Neural-network predictions.

Formula	Space group	Method	Reflectance at 650 nm [%]
Ir₄Ta₃Ti	P4/mmm, #123	ML-r2SCAN	46
Zr₂Ge₃Pt₃	R3m, #160	ML-r2SCAN	49
YInAlZn	F-43m	ML-r2SCAN	65
W₂NdP₂	I4/mmm, #139	ML-r2SCAN	48
La6Sc3Ir4PtRh7	I4/mmm	ML-r2SCAN	56
PtAsS₄	C2/m, #12	ML-r²SCAN+rVV10	34
Mg3Pb2Zn2	C2/m	ML-r2SCAN	67
Hf₅C₄O	C2/m, #12	ML-r2SCAN	31
Pt₈Y₂B	Amm2, #38	ML-r2SCAN	63
CaZn7CuAg2	Cmcm	ML-r2SCAN	79
SnRhNb	P-62m, #189	ML-r2SCAN	56
AgTi₂Hf₆Sb₂Te₄	R-3m, #166	ML-r²SCAN+rVV10	46
Ga₄Pd₃Mn	P4/mmm, #123	ML-r2SCAN	59
CuMgAs	P3m1	ML-r2SCAN	41
Cu₇Si₈AgSn₁₆S₁₆	P-4m2, #115	ML-r2SCAN	41
Rh₃CuY₄	Pmmm, #47	ML-r2SCAN	56
Mg₂Ge₂AsPt₉	C2/m, #12	ML-r2SCAN	59
Mg12Ti2GaSn2	R-3m	ML-r2SCAN	63
Y4Pt3Sn	Pmm2	ML-r2SCAN	49
La2Ir3Ge5	Cm	ML-r2SCAN	47
Ca2Mg3ScZnAu2	Amm2	ML-r2SCAN	69
Sc₅V₈B₃Ru₁₃Rh₆	I-42m, #121	ML-r2SCAN	62
Ir₂₄Fe₇Re	I4/mmm, #139	ML-r2SCAN	73
Al₄IrEuP₂	P3m1, #156	ML-r2SCAN	36
MgHfPd2	Fm-3m	ML-r2SCAN	61
SnGa₁₄Mg	Amm2, #38	ML-r2SCAN	90
YMg7Zr18Ni6F2	P3m1	ML-r2SCAN	55
Mg7Co7Si4Ru10Pt7	F-43m	ML-r2SCAN	60
In₃Mg₆Sr₂	P-62m, #189	ML-r2SCAN	62
Ga₂CoMn	P4/mmm, #123	ML-r2SCAN	49
Ni₃Ti₂Hf₄	R-3m, #166	ML-r2SCAN	57
Al₈RhCa₃	R3m, #160	ML-r2SCAN	58